Calculated results with some random noise added

approximate HSE run on low quartz (SiO₂), V_O–V_Si (remark: v_O–v_Si(-4) may not be converged; v_Si(-4) may not be converged) finished: binding energy (positive if they attract) (Fermi level at the conduction band's bottom) = 0.78 eV
approximate HSE run on monoclinic HfO2 [P21/c], La on Hf's site next to Nb on Hf's site finished: transition level above valence band (+1/0) = 0.41 eV
approximate HSE run on diamond cubic Si, Au_Si–Ga_Si finished: binding energy (positive if they attract) (Au_Si(-1) + Ga_Si(-1) → Au_Si–Ga_Si(-2)) = 0.21 eV
approximate HSE run on monoclinic ZrO₂, W_Zr finished: transition level above valence band (+2/+1) = 3.26 eV
approximate HSE run on bixbyite In₂O₃, Ga_In–V_In finished: binding energy (positive if they attract) (Fermi level at mid-gap) = 0.45 eV